# Predictions of a model fitted to DFT for real and hypothetical materials

Q: What does ML-r2SCAN+rVV10 give for La3HfBi5 (P63/mcm)?
A: The 550 nm reflectance is 52.1 %.

Q: What does ML-r²SCAN give for H30C32N2O9 (Imm2)?
A: The largest piezoelectric shear constant d is 10.3 pC/N.